These calculated values have been blurred a little, so none is exact.

This section concerns Mn interstitial migration in hexagonal lanthanum(III) oxide (P-3m1, charge state +2, unpaired electrons: 5) (remark: The lowest form's or the saddle's largest moves, in the smaller cell and then in HSE06, add up to over 0.8 Å, so HSE06's value is less sure), whose migration barrier within the (0 0 1) plane in approximate r2SCAN is about 0.34 eV.
For diffusion of the W_Ta-V_Ta complex in WC-type tantalum(III) nitride (P-6m2), we find the approximate r2SCAN migration barrier along [0 0 1] to be about 3.9 eV.
The approximate r2SCAN data give the migration barrier along [0 1 0] for diffusion of the Zr_Al-V_Al complex in θ-aluminium oxide (C2/m, charge state -2) as 2.35 eV.
What does approximate r2SCAN give for the migration barrier for 3D diffusion of Fe interstitial migration in garnet Y3Al5O12 (Ia-3d, charge state +3, unpaired electrons: 5)? 1.0 eV.
Density functional theory with approximate HSE06 puts the migration barrier within the (0 0 1) plane for Pt interstitial migration in wurtzite zinc monoxide (P63mc, charge state +1, unpaired electrons: 1) at 0.55 eV.
For Br migration by the interstitial mechanism in LiTaO3 (R3c, rhombohedral, charge +1), the approximate HSE06 migration barrier along [1 2 -1] is 1.3 eV.
With exchange and correlation described by approximate HSE06, the migration barrier along [1 0 1] for Ta interstitial migration in monoclinic zirconium oxide (P21/c, charge state +5) (remark: The lowest form's or the saddle's largest moves, in the smaller cell and then in HSE06, add up to over 0.8 Å, so HSE06's value is less sure) is 1.97 eV.
The approximate r2SCAN result for the migration barrier within the (1 0 0) plane of Pd interstitial migration in monoclinic zirconium oxide (P21/c, charge state 0) is 2.74 eV.
Turning to diffusion of the Ag_Mo-V_Mo complex in bcc molybdenum (Im-3m), the approximate r2SCAN migration barrier for 3D diffusion amounts to 1.2 eV.
For a system consisting of Ni interstitial migration in ordered zinc-blende GeSi (F-43m, charge state 0), the approximate HSE06 migration barrier for 3D diffusion is about 0.85 eV.
With approximate HSE06, the migration barrier for 3D diffusion for Mo interstitial migration in bixbyite indium sesquioxide (Ia-3, charge state +6) (remark: r2SCAN's barrier changed by -0.56 eV from the smaller supercell to the larger, so it may not be converged in the cell's size; In r2SCAN another form that isn't compact lies up to 0.7 eV below the one that the barrier counts from; The lowest form's or the saddle's largest moves, in the smaller cell and then in HSE06, add up to over 0.8 Å, so HSE06's value is less sure) is 1.91 eV.
The short answer is that the approximate HSE06 migration barrier for 3D diffusion for Hf migration by the interstitial mechanism in ZnSe (F-43m, zinc-blende, charge +4) (remark: In r2SCAN a form with the displaced host atom further from the guest, or the host further rearranged, lies up to 0.1 eV below the lowest compact form) is about 0.92 eV.
The short answer is that the approximate r2SCAN migration barrier for 3D diffusion for Ni interstitial migration in garnet Y3Al5O12 (Ia-3d, charge state +2, unpaired electrons: 2) is 1.0 eV.
Next is Zr migration by the interstitial mechanism in SrTiO3 (I4/mcm, tetragonal, charge +4), where approximate HSE06 puts the migration barrier for 3D diffusion at about 2.7 eV.
Here the migration barrier within the (0 0 1) plane for B interstitial migration in wurtzite aluminium nitride (P63mc, charge state +3) is given by approximate r2SCAN as about 0.73 eV.
Density functional theory with approximate r2SCAN puts the migration barrier for 3D diffusion for F interstitial migration in bixbyite indium sesquioxide (Ia-3, charge state -1) at 1.64 eV.
With the approximate r2SCAN functional, the migration barrier for 3D diffusion for As migration by the interstitial mechanism in SrTiO3 (I4/mcm, tetragonal, charge +5) works out to 1.7 eV.
